Machine-learning estimates, not calculations

Compound	Space group	System	Theory	Result
baddeleyite-type HfO2	-	one N atom in an interstitial position adjacent to the Be-on-Hf substitution	ML-predicted HSE06	binding energy of the -5 complex -0.75 eV
α-quartz GeO2	P3121	W on the Ge sublattice paired with one Cl atom in place of a host O atom at nearest-neighbour distance	ML-HSE06	complex binding energy for total charge -1 0.68 eV
4H-SiC	P63mc	Ga on C's site next to Mo on C's site	ML-estimated HSE06	neutral binding energy 1.68 eV
cubic In2O3	-	Nb on In's site next to interstitial In	ML-HSE06	binding energy (positive if they attract) (Nb_In(+2) + In_i(+1) → Nb_In–In_i(+3)) -0.46 eV